Estimates for ideal, clean interfaces

According to surrogate r2SCAN+rVV10, Hf5Te4(110) on ScGe2(010) has an ideal work of separation of 1.5 J/m2.
According to surrogate r2SCAN+rVV10, Tl(10-11) on Pd(100) has an ideal work of separation of 2.8 J/m2.
At the surrogate r2SCAN+rVV10 level, Mo5Si3(110) on NdScO3(001) (remark: this method failed a lab check: work of separation) shows an ideal work of separation of 1.9 J/m2.
According to surrogate r2SCAN+rVV10, WSe2(0001) on Ba2MgWO6(111) has an ideal work of separation of 0.5 J/m2.
According to surrogate r2SCAN+rVV10, HfGe2(001) on Xe(111) (remark: this method failed a lab check: work of separation) has an ideal work of separation of 0.2 J/m2.
According to surrogate r2SCAN+rVV10, Fd-3m TiW(100) [bcc (100)] on P42/mnm TiO2(100) (remark: this method failed a lab check: work of separation) has an ideal work of separation of 2.5 J/m2.
According to surrogate r2SCAN+rVV10, I4/mmm In(101) on Im-3 IrAs3(100) (remark: this method failed a lab check: work of separation) has an ideal work of separation of 1.5 J/m2.
At the surrogate r2SCAN+rVV10 level, Pnma Cs2S(001) on Pnma CaSnO3(010) shows an ideal work of separation of 0.7 J/m2.
According to surrogate r2SCAN+rVV10, I4/mmm Mn2Au(001) on Pm-3m MgAu(111) has an ideal work of separation of 2.4 J/m2.
At the surrogate r2SCAN+rVV10 level, a CuZn(110)/Sr-terminated SrMoO3(001) stack (remark: this method has passed no lab check, and failed one on pairs that react) shows an ideal work of separation of 1.2 J/m2.
At the surrogate r2SCAN+rVV10 level, Mo3Te4(10-11) on Pb(111) shows an ideal work of separation of 0.8 J/m2.
At the surrogate r2SCAN+rVV10 level, P63/mcm Hf5Ge3(10-10) on P42/mnm SnO2(110) (remark: this method failed a lab check: work of separation) shows an ideal work of separation of 3.3 J/m2.